Approximate values from a learned model for known or invented materials (not first-principles results):

SiS2 (I-42d), Br on S's site by ML-HSE06 (remark: further charges may be stable) -> (0/-1) defect level above the top of the valence band 3.12 eV